Surrogate-model predictions

Compound, Functional, Remark, Result
I4/mmm Mn2Au(001)/P4/nmm PrOCl(001), estimated r2SCAN+rVV10, this method failed a lab check: work of separation, interface separation energy 0.45 J m-2
Y(0001) on CoSi2(110) (fluorite structure), estimated r2SCAN+rVV10, "this method has passed no lab check, and failed one on pairs that react", work of interfacial separation per unit area 3.32 J m-2